Learned estimates of DFT results for known or invented materials (not simulated directly):

We ran ML-r²SCAN+rVV10 on Cu3Au(111) on B-ended ScB2(11−21) (aluminium diboride structure) (remark: this method failed a lab check) and found that its interface separation energy is 3.27 J/m2. When a-HfSiO4 with a Lu3La metal gate is calculated with ML-r2SCAN (remark: a learned potential made the glass; this method failed a lab check), the eWF is 3.69 eV. We ran ML-r²SCAN+rVV10 on non-crystalline (In2O3)0.697(P2O5)0.138(SnO2)0.165 (remark: a learned potential made the glass) and found that its Young's modulus is 97 GPa. When a Hf3MoN6(1-11) slab [P1, #1] is calculated with ML-r2SCAN, the IP is 5.31 eV.